Estimates for ideal, clean interfaces

Within surrogate r²SCAN+rVV10, Pn-3m Cu2O(111) on P63/mmc LiO(0001) is found to have a work of separation W_sep of 1.17 J/m^2. Within surrogate r²SCAN+rVV10, TiRu(110) [Pm3̄m] deposited on V₃Sb(110) [Pm3̄n] is found to have a work of separation W_sep of 4.66 J/m^2.